Na₃ZnBiCl₈ [Cmm2], at 300 K; ML-r2SCAN+rVV10; phonon frequency below which 50% of the heat is carried 25.9 1/cm